Surrogate-model predictions (not calculations):

Q: What does ML-HSE06 give for the point defect Sn$_{Se}$ in Na$_{2}$MgSnSe$_{4}$ (sodium magnesium tin selenide) (space group I$\bar{4}$, no. 82) (remark: further charges may be stable)?
A: The (0/−) CTL above the VBM is 2.25 eV.

Task: estimate the ML-r2SCAN with HSE06 band edges result for a substitutional W impurity at the Ta site (W_Ta) in TaCoSr₂O₆ (space group Fm3̄m, cubic) (remark: further charges may be stable).
Answer: (0/−) CTL above the VBM 3.64 eV

Task: estimate the ML-HSE06 result for the point defect S$_{F}$ in NaSn$_{2}$F$_{9}$ (sodium tin fluoride) (space group P$\bar{3}$c1, no. 165) (remark: further charges may be stable).
Answer: (0/−) CTL above the VBM 5.42 eV

Task: estimate the ML-r2SCAN+rVV10 with HSE06 band edges result for F on Te's site in Ga2Te3 (space group P61) (remark: further charges may be stable).
Answer: (0/−) CTL above the VBM 0.73 eV

Q: What does ML-HSE06 give for Cl on Se's site in BaB2Se6 (space group Cmce) (remark: further charges may be stable)?
A: The (0/−) CTL above the VBM is 1.04 eV.

Q: What does ML-HSE06 give for the point defect Ge$_{V}$ in AgVO$_{3}$ (silver vanadium oxide) (space group Cm, no. 8) (remark: further charges may be stable)?
A: The (0/−) CTL above the VBM is 0.76 eV.

Q: What does ML-HSE06 give for Hf on Ra's site in Ra6HfO8 (space group Fm-3m) (remark: further charges may be stable)?
A: The (0/−) CTL above the VBM is 3.81 eV.

Task: estimate the ML-HSE06 result for the point defect Co$_{Te}$ in CdAlSbTe (space group R3m, no. 160) (remark: further charges may be stable).
Answer: (0/−) CTL above the VBM 0.51 eV

Q: What does ML-DD-RSH-CAM give for the point defect N$_{S}$ in catamarcaite (Cu$_{6}$GeWS$_{8}$) (remark: further charges may be stable)?
A: The (0/−) CTL above the VBM is 1.08 eV.

Q: What does ML-HSE06 give for the point defect V$_{Al}$ in SrNdAlGeO$_{6}$ (space group P4$_{2}$/m, no. 84) (remark: further charges may be stable; 4f levels left out)?
A: The (0/−) CTL above the VBM is 1.07 eV.

Task: estimate the ML-r2SCAN with HSE06 band edges result for the point defect V$_{S}$ in ordered KGa$_{0.5}$Al$_{0.5}$S$_{2}$ (space group I$\bar{4}$, no. 82) (remark: further charges may be stable).
Answer: (0/−) CTL above the VBM 3.58 eV

Q: What does ML-r2SCAN with HSE06 band edges give for the point defect Fe$_{Zn}$ in CaZn$_{2}$As$_{2}$ (calcium zinc arsenide) (space group P$\bar{3}$m1, no. 164) (remark: further charges may be stable)?
A: The (0/−) CTL above the VBM is 0.75 eV.

Q: What does ML-HSE06 give for the point defect V$_{Cd}$ in Sr$_{2}$CdSb$_{2}$ (strontium cadmium antimonide) (space group Ibam, no. 72) (remark: further charges may be stable)?
A: The (0/−) CTL above the VBM is 0.01 eV.

Q: What does ML-r2SCAN with HSE06 band edges give for the point defect Mg$_{Y}$ in YSi$_{3}$N$_{5}$ (space group P2$_{1}$2$_{1}$2$_{1}$, no. 19) (remark: further charges may be stable)?
A: The (0/−) CTL above the VBM is 1.25 eV.

Task: estimate the ML-r2SCAN+rVV10 with HSE06 band edges result for the point defect Pb$_{Bi}$ in AgBi$_{2}$Se$_{3}$Cl (space group P2$_{1}$/m, no. 11) (remark: further charges may be stable).
Answer: (0/−) CTL above the VBM 0.00 eV

Task: estimate the ML-r2SCAN+rVV10 with HSE06 band edges result for the point defect Mg$_{Y}$ in YAgThTe$_{4}$ (yttrium silver thorium telluride) (space group P31m, no. 157) (remark: further charges may be stable).
Answer: (0/−) CTL above the VBM 0.06 eV

Task: estimate the ML-HSE06 result for the point defect H$_{i}$ in BiIn$_{2}$Se$_{4}$ (bismuth indium selenide) (space group P4/nnc, no. 126) (remark: further charges may be stable).
Answer: (0/−) CTL above the VBM 1.57 eV

Q: What does ML-HSE06 give for Zr on La's site in La3BeAlS7 (space group P63) (remark: further charges may be stable)?
A: The (0/−) CTL above the VBM is 2.77 eV.

Task: estimate the ML-HSE06 result for the point defect C$_{N}$ in MgB$_{9}$N (space group R$\bar{3}$m, no. 166) (remark: further charges may be stable).
Answer: (0/−) CTL above the VBM 1.51 eV

Q: What does ML-r2SCAN with HSE06 band edges give for the point defect Si$_{Sb}$ in Ca$_{2}$BiSbO$_{6}$ (space group Cmc2$_{1}$, no. 36) (remark: further charges may be stable)?
A: The (0/−) CTL above the VBM is 1.15 eV.

Task: estimate the ML-r2SCAN with HSE06 band edges result for the point defect Al$_{Si}$ in pectolite (NaCa$_{2}$Si$_{3}$O$_{8}$(OH)) (remark: further charges may be stable).
Answer: (0/−) CTL above the VBM 1.73 eV

Task: estimate the ML-DD-RSH-CAM result for Ge on Zr's site in ZrGeO4 (space group I41/amd) (remark: further charges may be stable).
Answer: (0/−) CTL above the VBM 5.22 eV

Q: What does ML-r2SCAN with HSE06 band edges give for the point defect Li$_{Mg}$ in ordered MgSe$_{0.2}$S$_{0.8}$ (space group I4/mmm, no. 139) (remark: further charges may be stable)?
A: The (0/−) CTL above the VBM is 0.41 eV.

Task: estimate the ML-r2SCAN with HSE06 band edges result for the point defect V$_{Li}$ in LiLaIn$_{3}$Ga$_{9}$Se$_{17}$ (space group P2$_{1}$, no. 4) (remark: further charges may be stable).
Answer: (0/−) CTL above the VBM 0.37 eV